Ag2Rh3O8 in C2/m; ML-HSE06; estimated band gap: 0.0 eV
FeTi2SbO8 in C2/m; ML-HSE06; estimated band gap: 3.1 eV